| formula | theory | remark | density [g/cm³] |
|---|---|---|---|
| amorphous zinc silicon strontium oxide (Si/(Zn+Si+Sr) = 0.35, Sr/(Zn+Si+Sr) = 0.11) | ML-r²SCAN+rVV10 | a learned potential made the glass | 4.13 |
| amorphous As56Ge17Se27 | ML-r²SCAN+rVV10 | a learned potential made the glass | 4.65 |
| amorphous SiCaON (27.6 at.% Si, 10.7 at.% Ca, 53 at.% O and 8.6 at.% N) | ML-r²SCAN+rVV10 | a learned potential made the glass | 2.66 |
| amorphous Zn42In37Se13Y8 | ML-r²SCAN+rVV10 | a learned potential made the glass | 6.32 |
| amorphous Ge–As–Se (19 at.% Ge, 43 at.% As and 38 at.% Se) | ML-r²SCAN+rVV10 | a learned potential made the glass | 4.53 |
| amorphous Fe82Si13Zr5 | ML-r²SCAN | a learned potential made the glass | 7.20 |
| amorphous Si37Ba32Al21Zr10 oxide | ML-r²SCAN+rVV10 | a learned potential made the glass | 3.93 |
| amorphous Ta39Zr54Hf7 | ML-r²SCAN | a learned potential made the glass | 10.37 |
| amorphous yttrium silicon aluminum tin oxide (Si/(Y+Si+Al+Sn) = 0.18, Al/(Y+Si+Al+Sn) = 0.15, Sn/(Y+Si+Al+Sn) = 0.07) | ML-r²SCAN+rVV10 | a learned potential made the glass | 4.61 |
| amorphous YHfON (18.5 at.% Y, 18.5 at.% Hf, 59.9 at.% O and 3.2 at.% N) | ML-r²SCAN+rVV10 | a learned potential made the glass | 7.37 |
| amorphous Sb7Ge13Se80 | ML-r²SCAN+rVV10 | a learned potential made the glass | 4.37 |
| amorphous Hf–Te–Se (38 at.% Hf, 33 at.% Te and 29 at.% Se) | ML-r²SCAN+rVV10 | a learned potential made the glass | 8.35 |
| amorphous In–Ge–Se (14 at.% In, 58 at.% Ge and 28 at.% Se) | ML-r²SCAN+rVV10 | a learned potential made the glass | 5.31 |
| amorphous Ge–Te–Se (8 at.% Ge, 67 at.% Te and 25 at.% Se) | ML-r²SCAN+rVV10 | a learned potential made the glass | 5.32 |
| amorphous Fe59Zr25La16 oxide | ML-r²SCAN+rVV10 | a learned potential made the glass | 5.54 |
| amorphous indium aluminum tungsten zinc oxide (Al/(In+Al+W+Zn) = 0.14, W/(In+Al+W+Zn) = 0.09, Zn/(In+Al+W+Zn) = 0.07) | ML-r²SCAN+rVV10 | a learned potential made the glass | 6.48 |